# Learned estimates of DFT results for materials that may not exist (not simulated directly)

[ML-r2SCAN] ZnAu2Ba3 (P4/mmm): heat of formation = -0.54 eV/atom
[ML-r²SCAN+rVV10] ZnSn2Te3 (Immm): heat of formation = -0.25 eV/atom
[ML-r2SCAN] MnAgF4 (P2_1/c): heat of formation = -2.32 eV/atom
[ML-HSE06+D3] Ir2CdSe4 (Pbca): heat of formation = -0.43 eV/atom
[ML-r2SCAN] Zn3(AsO4)2 (P21/c): heat of formation = -1.53 eV/atom
[ML-r2SCAN] NpRa2NaO6 (P1): heat of formation = -2.81 eV/atom
[ML-r2SCAN] Sn3La4Te (P6_3/mmc): heat of formation = -1.17 eV/atom
[ML-r2SCAN] Th5Si3P (P6_3/mcm): heat of formation = -0.86 eV/atom
[ML-r2SCAN] Rh3SrGe2 (P6/mmm): heat of formation = -0.74 eV/atom
[ML-r2SCAN] Ga4Ag2Mg3 (C2/m): heat of formation = -0.12 eV/atom
[ML-r²SCAN+rVV10] ZnMg2Cs3P3 (R-3): heat of formation = -0.68 eV/atom
[ML-r2SCAN] Pt4Ni4Mo (I4/mmm): heat of formation = -0.16 eV/atom
[ML-r2SCAN] Ni2Cu15Ga2 (P2_12_12): heat of formation = -0.04 eV/atom
[ML-r2SCAN] SrGaGePdRh (R3m): heat of formation = -0.72 eV/atom
[ML-PBEsol] CaPt2Ag (I4/mmm): heat of formation = -0.43 eV/atom
[ML-r²SCAN+U] BaBiO3 (P-1): heat of formation = -1.99 eV/atom